Within ML-r²SCAN, BaCu2PbS4 (P3_121) (temp. 300 K) is found to have a heat-capacity-weighted anharmonic phonon linewidth as a percentage of frequency of 4.6.